1. MnO9Ra3Ta2 [P-3m1, trigonal]: ML-r2SCAN+U conduction-band effective mass 1.08 mₑ
2. Cl3Fr2Na [Immm, orthorhombic]: ML-r2SCAN+rVV10 conduction-band effective mass 0.37 mₑ
3. K3O4Ta [P2/c, monoclinic]: ML-DFT (r2SCAN) conduction-band effective mass 0.61 mₑ
4. Sr3Ge6O9N4 [P3]: ML-DFT (r2SCAN) conduction-band effective mass 0.39 mₑ
5. AlGeH4NO4 [Pna21, orthorhombic]: ML-r2SCAN, without spin-orbit coupling, over all directions conduction-band effective mass 0.48 mₑ
6. C3F12Ga2N2Se7 [P21, monoclinic]: ML-r2SCAN+rVV10 conduction-band effective mass 6.6 mₑ
7. N2Na2Th [P-3m1, trigonal]: ML-r2SCAN+rVV10 conduction-band effective mass 0.51 mₑ
8. SrLaCuTe3 [Cmcm]: ML-r2SCAN+rVV10 conduction-band effective mass 0.61 mₑ
9. CsNa2H3 [Cmcm]: ML-DFT (r2SCAN) conduction-band effective mass 0.58 mₑ
10. AcEu2Na20Rb10Sn36 [P-1, triclinic]: ML-DFT (r2SCAN) conduction-band effective mass 0.70 mₑ
11. LaBi3O6 [P2/c]: ML-r2SCAN+rVV10 conduction-band effective mass 0.81 mₑ
12. B9K4S9 [P-1, triclinic]: ML-DFT (r2SCAN) conduction-band effective mass 2.13 mₑ